Within ML-r2SCAN with hybrid band edges, the Si3Ge/amorphous Ta0.8Zr0.2O2.4 interface (remark: a learned potential made the glass; this method failed a lab check) is found to have a conduction band offset (CBO, Ta0.8Zr0.2O2.4 relative to Si3Ge) of 0.89 eV.
Within ML-r2SCAN with hybrid band edges, the 4H-SiC/amorphous Nd0.6Sc0.4O1.5 interface (remark: a learned potential made the glass; this method failed a lab check; 4f levels left out) is found to have a conduction band offset (CBO, Nd0.6Sc0.4O1.5 relative to 4H-SiC) of 0.11 eV.
Within ML-r2SCAN with hybrid band edges, amorphous P0.6Al0.4O1.5 on GaN (remark: a learned potential made the glass; this method failed a lab check) is found to have a conduction band offset (CBO, P0.6Al0.4O1.5 relative to GaN) of 4.33 eV.
the InGaAs2/amorphous Ti0.8B0.2O1.9 interface was studied in ML-r2SCAN with hybrid band edges (remark: a learned potential made the glass; this method failed a lab check), where its conduction band offset (CBO, Ti0.8B0.2O1.9 relative to InGaAs2) equals 1.57 eV.
the 4H-SiC/amorphous La0.6Be0.4O1.3 interface was studied in ML-r2SCAN with hybrid band edges (remark: a learned potential made the glass; this method failed a lab check), where its conduction band offset (CBO, La0.6Be0.4O1.3 relative to 4H-SiC) equals 0.60 eV.
the InGaAs2/amorphous Ta2Ge2O9 interface was studied in ML-r2SCAN with hybrid band edges (remark: a learned potential made the glass; this method failed a lab check), where its conduction band offset (CBO, Ta2Ge2O9 relative to InGaAs2) equals 2.26 eV.
the single-layer MoTe2/amorphous Hf0.2Ti0.8O2 interface was studied in ML-r2SCAN with hybrid band edges (remark: a learned potential made the glass; this method failed a lab check), where its conduction band offset (CBO, Ti0.8Hf0.2O2 relative to MoTe2) equals 0.07 eV.
the single-layer MoTe2/amorphous Tm2O3 interface was studied in ML-r2SCAN with hybrid band edges (remark: a learned potential made the glass; this method failed a lab check; 4f levels left out), where its conduction band offset (CBO, Tm2O3 relative to MoTe2) equals 2.65 eV.
amorphous Ge0.8Sc0.2O1.9 on InAs was studied in ML-r2SCAN with hybrid band edges (remark: a learned potential made the glass; this method failed a lab check), where its conduction band offset (CBO, Ge0.8Sc0.2O1.9 relative to InAs) equals 2.37 eV.
the 4H-SiC/amorphous B0.6P0.4O1.9 interface was studied in ML-r2SCAN with hybrid band edges (remark: a learned potential made the glass; this method failed a lab check), where its conduction band offset (CBO, B0.6P0.4O1.9 relative to 4H-SiC) equals 4.42 eV.
Within ML-r2SCAN with hybrid band edges, the GaN/amorphous Lu0.6Ga0.4O1.5 interface (remark: a learned potential made the glass; this method failed a lab check) is found to have a conduction band offset (CBO, Lu0.6Ga0.4O1.5 relative to GaN) of 1.01 eV.
Within ML-r2SCAN with hybrid band edges, the 3C-SiC/amorphous Zr0.3Si0.7O2 interface (remark: a learned potential made the glass; this method failed a lab check) is found to have a conduction band offset (CBO, Si0.7Zr0.3O2 relative to 3C-SiC) of 3.04 eV.
Within ML-r2SCAN with hybrid band edges, the 4H-SiC/amorphous Sn0.6Ga0.4O1.8 interface (remark: a learned potential made the glass; this method failed a lab check) is found to have a conduction band offset (CBO, Sn0.6Ga0.4O1.8 relative to 4H-SiC) of -1.85 eV.
the InGaAs2/amorphous Si3N4 interface was studied in ML-r2SCAN with hybrid band edges (remark: a learned potential made the glass; this method failed a lab check), where its conduction band offset (CBO, Si3N4 relative to InGaAs2) equals 2.76 eV.
the single-layer WSe2/amorphous Si2Sc2Se7 interface was studied in ML-r2SCAN with hybrid band edges (remark: a learned potential made the glass; this method failed a lab check), where its conduction band offset (CBO, Si2Sc2Se7 relative to WSe2) equals 0.77 eV.
the GaSb/amorphous Si0.8Ga0.2O1.9 interface was studied in ML-r2SCAN with hybrid band edges (remark: a learned potential made the glass; this method failed a lab check), where its conduction band offset (CBO, Si0.8Ga0.2O1.9 relative to GaSb) equals 2.93 eV.
Within ML-r2SCAN with hybrid band edges, the GaN/amorphous HfMgO3 interface (remark: a learned potential made the glass; this method failed a lab check) is found to have a conduction band offset (CBO, HfMgO3 relative to GaN) of 1.75 eV.
the 4H-SiC/amorphous Nb0.9Nd0.1O2.4 interface was studied in ML-r2SCAN with hybrid band edges (remark: a learned potential made the glass; this method failed a lab check; 4f levels left out), where its conduction band offset (CBO, Nb0.9Nd0.1O2.4 relative to 4H-SiC) equals -0.17 eV.
the 4H-SiC/amorphous Be0.6Tb0.4O1.2 interface was studied in ML-r2SCAN with hybrid band edges (remark: a learned potential made the glass; this method failed a lab check; 4f levels left out), where its conduction band offset (CBO, Be0.6Tb0.4O1.2 relative to 4H-SiC) equals 0.94 eV.
amorphous Pr2Hf2O7 on monolayer WSe2 was studied in ML-r2SCAN with hybrid band edges (remark: a learned potential made the glass; this method failed a lab check; 4f levels left out), where its conduction band offset (CBO, Pr2Hf2O7 relative to WSe2) equals 2.59 eV.
Within ML-r2SCAN with hybrid band edges, amorphous Hf0.8Ti0.2O1.22N0.52 on SiGe (remark: a learned potential made the glass; this method failed a lab check) is found to have a conduction band offset (CBO, Hf0.8Ti0.2O1.22N0.52 relative to SiGe) of 0.95 eV.
amorphous Zr0.7Nb0.3O1.31N0.56 on 4H-SiC was studied in ML-r2SCAN with hybrid band edges (remark: a learned potential made the glass; this method failed a lab check), where its conduction band offset (CBO, Zr0.7Nb0.3O1.31N0.56 relative to 4H-SiC) equals -0.71 eV.
the 4H-SiC/amorphous Si0.8Lu0.2O1.9 interface was studied in ML-r2SCAN with hybrid band edges (remark: a learned potential made the glass; this method failed a lab check), where its conduction band offset (CBO, Si0.8Lu0.2O1.9 relative to 4H-SiC) equals 2.32 eV.
the single-layer MoS2/amorphous Si0.6Ho0.4O1.8 interface was studied in ML-r2SCAN with hybrid band edges (remark: a learned potential made the glass; this method failed a lab check; 4f levels left out), where its conduction band offset (CBO, Si0.6Ho0.4O1.8 relative to MoS2) equals 2.86 eV.
Within ML-r2SCAN with hybrid band edges, the single-layer MoS2/amorphous La0.9Ca0.1O1.45 interface (remark: a learned potential made the glass; this method failed a lab check) is found to have a conduction band offset (CBO, La0.9Ca0.1O1.45 relative to MoS2) of 3.71 eV.
the Si/amorphous Al2Ti2O7 interface was studied in ML-r2SCAN with hybrid band edges (remark: a learned potential made the glass; this method failed a lab check), where its conduction band offset (CBO, Al2Ti2O7 relative to Si) equals 0.43 eV.
Within ML-r2SCAN with hybrid band edges, the 4H-SiC/amorphous Pr2Si2O7 interface (remark: a learned potential made the glass; this method failed a lab check; 4f levels left out) is found to have a conduction band offset (CBO, Pr2Si2O7 relative to 4H-SiC) of 1.63 eV.
Within ML-r2SCAN with hybrid band edges, the GaN/amorphous HfTiO4 interface (remark: a learned potential made the glass; this method failed a lab check) is found to have a conduction band offset (CBO, HfTiO4 relative to GaN) of 1.01 eV.
Within ML-r2SCAN with hybrid band edges, the GaN/amorphous Mg0.6Sc0.4O1.2 interface (remark: a learned potential made the glass; this method failed a lab check) is found to have a conduction band offset (CBO, Mg0.6Sc0.4O1.2 relative to GaN) of 1.37 eV.
Within ML-r2SCAN with hybrid band edges, the GaAs/amorphous Lu0.8Si0.2O1.6 interface (remark: a learned potential made the glass; this method failed a lab check) is found to have a conduction band offset (CBO, Lu0.8Si0.2O1.6 relative to GaAs) of 2.25 eV.
amorphous Si0.8Sc0.2O1.9 on InP was studied in ML-r2SCAN with hybrid band edges (remark: a learned potential made the glass; this method failed a lab check), where its conduction band offset (CBO, Si0.8Sc0.2O1.9 relative to InP) equals 4.17 eV.
the single-layer MoS2/amorphous AlLaO3 interface was studied in ML-r2SCAN with hybrid band edges (remark: a learned potential made the glass; this method failed a lab check), where its conduction band offset (CBO, AlLaO3 relative to MoS2) equals 3.42 eV.